## junction between ZnSeTe (Te content 43.75%) and InGaAs (In content 37.5%) grown on GaAs(001)
ML-HSE06 with spin–orbit coupling results
remark: this method failed a lab check
hole barrier from the first layer into the second: -0.4 eV

## junction between InGaAs (In content 43.75%) and InAlAs (In content 68.75%) grown on In0.5Ga0.5As(001)
ML-HSE06 with spin–orbit coupling results
remark: this method failed a lab check
hole barrier from the first layer into the second: 0.1 eV

## junction between ZnSeTe (Te content 37.5%) and In0.75Al0.25As0.4375P0.5625 grown on InP(110)
ML-HSE06 with spin–orbit coupling results
remark: this method failed a lab check
hole barrier from the first layer into the second: -0.1 eV

## junction between InGaP (In content 25%) and ZnCdS (Zn content 43.75%) grown on GaAs0.4375P0.5625(001)
ML-HSE06 with spin–orbit coupling results
remark: this method failed a lab check
hole barrier from the first layer into the second: 0.9 eV

## junction between InGaP (In content 81.25%) and Cd0.3125Mg0.6875Se0.625Te0.375 grown on GaAs(001)
ML-HSE06 with spin–orbit coupling results
remark: this method failed a lab check
hole barrier from the first layer into the second: 0.1 eV

## CdTe/In0.8125Al0.0625Ga0.125Sb on In0.75Ga0.25Sb(110)
ML-HSE06 with spin–orbit coupling results
remark: this method failed a lab check
hole barrier from the first layer into the second: -0.7 eV

## junction between In0.3125Ga0.6875As0.375Sb0.625 and AlGaSb (Al content 68.75%) grown on InP(001)
ML-HSE06 with spin–orbit coupling results
remark: this method failed a lab check
hole barrier from the first layer into the second: 0.1 eV

## Si0.59375Sn0.40625/In0.5Al0.5As0.5625P0.4375 on GaAs(001)
ML-HSE06 with spin–orbit coupling results
remark: this method failed a lab check
hole barrier from the first layer into the second: 0.8 eV

## junction between AlGaAs (Al content 50%) and aluminum arsenide grown on GaAs(110)
ML-HSE06 with spin–orbit coupling results
remark: this method failed a lab check
hole barrier from the first layer into the second: 0.3 eV

## ZnS/In0.5Ga0.5P on GaAs(001)
ML-HSE06 with spin–orbit coupling results
remark: this method failed a lab check
hole barrier from the first layer into the second: -0.8 eV

## junction between InGaAs (In content 87.5%) and In0.4375Al0.5Ga0.0625As0.6875P0.3125 grown on InP(001)
ML-HSE06 with spin–orbit coupling results
remark: this method failed a lab check
hole barrier from the first layer into the second: 0.4 eV

## AlAs0.1875Sb0.8125/Al0.25Ga0.75As0.0625Sb0.9375 on AlSb(110)
ML-HSE06 with spin–orbit coupling results
remark: this method failed a lab check
hole barrier from the first layer into the second: -0.4 eV

## junction between In0.4375Ga0.5625As0.0625P0.9375 and AlGaP (Al content 31.25%) grown on GaAs(001)
ML-HSE06 with spin–orbit coupling results
remark: this method failed a lab check
hole barrier from the first layer into the second: 0.0 eV

## InAs0.3125P0.6875/AlSb on InP(110)
ML-HSE06 with spin–orbit coupling results
remark: this method failed a lab check
hole barrier from the first layer into the second: -0.7 eV

## GaAs0.9375Sb0.0625/GaAs on Ge(110)
ML-HSE06 with spin–orbit coupling results
remark: this method failed a lab check
hole barrier from the first layer into the second: 0.1 eV

## In0.5Al0.5As/InAs0.25P0.75 on InAs0.9375Sb0.0625(110)
ML-HSE06 with spin–orbit coupling results
remark: this method failed a lab check
hole barrier from the first layer into the second: 0.1 eV

## junction between In0.75Ga0.25As0.5P0.5 and Al0.625Ga0.375As0.25Sb0.75 grown on In0.375Al0.625As(001)
ML-HSE06 with spin–orbit coupling results
remark: this method failed a lab check
hole barrier from the first layer into the second: -0.6 eV

## Si/Zn0.1875Mg0.8125S0.5625Se0.4375 on Ge(001)
ML-HSE06 with spin–orbit coupling results
remark: this method failed a lab check
hole barrier from the first layer into the second: 1.8 eV

## Al0.9375Ga0.0625As0.6875P0.3125/AlAs on GaSb(001)
ML-HSE06 with spin–orbit coupling results
remark: this method failed a lab check
hole barrier from the first layer into the second: 0.0 eV

## junction between InGaP (In content 56.25%) and AlGaAs (Al content 43.75%) grown on In0.5Ga0.5P(001)
ML-HSE06 with spin–orbit coupling results
remark: this method failed a lab check
hole barrier from the first layer into the second: -0.2 eV

## InAs0.125P0.875/In0.5625Ga0.4375As0.9375Sb0.0625 on InP(001)
ML-HSE06 with spin–orbit coupling results
remark: this method failed a lab check
hole barrier from the first layer into the second: -0.5 eV

## AlAs0.5Sb0.5/In0.1875Al0.8125As0.25Sb0.75 on GaSb(001)
ML-HSE06 with spin–orbit coupling results
remark: this method failed a lab check
hole barrier from the first layer into the second: -0.1 eV

## In0.25Al0.75As0.875P0.125/AlP on Al0.625Ga0.375P(001)
ML-HSE06 with spin–orbit coupling results
remark: this method failed a lab check
hole barrier from the first layer into the second: 0.9 eV

## junction between zinc oxide and Mg0.125Cd0.125Zn0.75O grown on Mg0.1875Zn0.8125O(0001)
ML-HSE06 with spin–orbit coupling results
remark: this method failed a lab check
hole barrier from the first layer into the second: 0.1 eV